TiPdOSr (R3m, #160) | ML-r²SCAN | reflectance (dip in reflectance) 32.3 %